Crystal & Space group & Case & Method & Frequency at 90% cumulative lattice thermal conductivity [cm⁻¹] \\
\hline
orthorhombic Ba$_2$ScGa$_7$O$_{14}$ & Pmn2$_1$ & at 300 K & ML-DFT (r2SCAN) & 259 \\